Approximate values from a learned model for possibly hypothetical materials (not simulated directly)

[ML-DFT-r2SCAN] HfPd₅As [#123]: Debye temperature = 282 K
[ML-DFT-r2SCAN] Mn₂Al₉Fe₃Ag₆ [#146]: interband imaginary permittivity ε″ at 0.75 eV = 45.6
[ML-DFT-r2SCAN] BaEuAg₄Sn₄ [#47]: interband imaginary permittivity ε″ at 0.75 eV = 37.1
[ML-DFT-r2SCAN] Pd5Cu2Sn [Pbam]: N(EF) including spin-orbit coupling = 0.310 per eV per atom